# Values estimated by a neural network (not simulated directly)

crystal, space group, theory, room-temperature resistivity [micro-ohm cm]
TiMnSi, P-62m, ML-DFT (PBEsol), 82
CeAuAg, #62, ML-PBEsol+SOC, 55
Ba2CoCu, #160, ML-r2SCAN meta-GGA, 39.0
MgHfBi, #129, ML-r2SCAN meta-GGA, 30.9
Ba2ScO4, #139, ML-DFT (PBEsol), 94
CoPd2, C2/m, ML-PBEsol+SOC, 4.58
DyNi6Te3Se2, Pnma, ML-PBEsol+SOC, 94
CuGa2VN4, #164, ML-DFT (PBEsol), 69